Within ML-r2SCAN+rVV10, C$_{12}$H$_{10}$ClNO$_2$Os [P$\bar{1}$] is found to have a valence-band hole effective mass of 16.3 m_e.
K8As2Te [Immm] was studied in ML-r2SCAN+rVV10, where its valence-band hole effective mass equals 3.9 m_e.
F6 Ge2 Ni1 [C2/c] was studied in ML-r2SCAN+U, where its valence-band hole effective mass equals 5.1 m_e.
PuCr2Cu3H2O12 [P21/c] was studied in ML-r2SCAN+U, where its valence-band hole effective mass equals 8.4 m_e.
RbSnH3 [R3m] was studied in ML-r2SCAN+rVV10, where its valence-band hole effective mass equals 0.39 m_e.
Within ML-r2SCAN+rVV10, C$_5$H$_8$NO$_3$PS [P2$_1$/c] is found to have a valence-band hole effective mass of 7.3 m_e.
Within ML-r2SCAN+rVV10, K2 Np1 Rh2 Se6 [C2/m] is found to have a valence-band hole effective mass of 4.8 m_e.
Within ML-DFT-r2SCAN, In1 Li3 O6 Tl2 [C2/m] is found to have a valence-band hole effective mass of 1.99 m_e.
Within ML-r2SCAN+U+rVV10, I6 Mg1 Mn2 [C2/m] is found to have a valence-band hole effective mass of 1.34 m_e.
Within ML-DFT-r2SCAN, F8 Fr3 Nb1 [I$\bar{4}$2m] is found to have a valence-band hole effective mass of 10.2 m_e.
Al1 O14 Ta1 Te2 Ti3 [P2$_1$2$_1$2] was studied in ML-DFT-r2SCAN, where its valence-band hole effective mass equals 4.3 m_e.
Within ML-r2SCAN+rVV10, CsCaLiCl4 [P21/m] is found to have a valence-band hole effective mass of 2.17 m_e.
Within ML-r2SCAN+U, Mn1 O12 Ti4 V2 [P1] is found to have a valence-band hole effective mass of 13.8 m_e.
Within ML-HSE06 with spin-orbit coupling where it matters, averaged at 300 K, over all directions, Ba4 Se1 Te3 [Cmmm] (carriers: holes) is found to have a HSE06 mean hole effective mass m$_h$* of 0.63 m_e.
Within ML-r2SCAN+U, Ag2 Cr1 F5 [Immm] is found to have a valence-band hole effective mass of 4.8 m_e.
Within ML-r2SCAN+rVV10, Bi1 Ca4 I5 [C2/m] is found to have a valence-band hole effective mass of 0.66 m_e.
Within ML-DFT-r2SCAN, Ag1 Al1 F6 Pd1 [P$\bar{3}$1c] is found to have a valence-band hole effective mass of 7.3 m_e.
Within ML-DFT-r2SCAN, O24 Sm2 Tb6 Te3 W1 [P$\bar{1}$] is found to have a valence-band hole effective mass of 7.1 m_e.
Eu1 K3 O8 P2 [P2$_1$/m] was studied in ML-DFT-r2SCAN, where its valence-band hole effective mass equals 11.8 m_e.
Al1 Bi1 Sr2 Te5 [Cmc2$_1$] was studied in ML-r2SCAN+rVV10, where its valence-band hole effective mass equals 0.66 m_e.
Within ML-r2SCAN, averaged at 300 K, over all directions, As8 Ca1 Mg8 O4 Sr7 [I4/mmm] is found to have an average hole effective mass of 0.61 m_e.
Within ML-r2SCAN+rVV10, ScSeCl [P4/nmm] is found to have a valence-band hole effective mass of 0.55 m_e.
Cr1 O8 Sr2 W1 [P$\bar{6}$2m] was studied in ML-DFT-r2SCAN, where its valence-band hole effective mass equals 4.5 m_e.
O6 Sb2 Sr1 [P$\bar{3}$1m] was studied in ML-r2SCAN, averaged at 300 K, over all directions, where its average hole effective mass equals 5.6 m_e.
RbMgAlS3 [Cmcm] was studied in ML-DFT-r2SCAN, where its valence-band hole effective mass equals 1.42 m_e.
Within ML-DFT-r2SCAN, Ba3 F12 Na4 Rb2 [I4/mmm] is found to have a valence-band hole effective mass of 6.7 m_e.
F6 Mn2 Si1 Te1 [P2$_1$] was studied in ML-r2SCAN+U, where its valence-band hole effective mass equals 2.68 m_e.
Within ML-DFT-r2SCAN, Ac4 Co1 Li1 O8 [P4$_2$/nmc] is found to have a valence-band hole effective mass of 6.5 m_e.
Within ML-DFT-r2SCAN, Ba2 F5 O2 V1 [P$\bar{1}$] is found to have a valence-band hole effective mass of 13.0 m_e.
Mo1 O36 W11 [P1] was studied in ML-r2SCAN+rVV10, where its valence-band hole effective mass equals 4.5 m_e.
LaInOSe2 [Aem2] was studied in ML-DFT-r2SCAN, where its valence-band hole effective mass equals 0.93 m_e.
Within ML-DFT-r2SCAN, La3 Mg2 O9 Sb1 [P2$_1$/c] is found to have a valence-band hole effective mass of 3.06 m_e.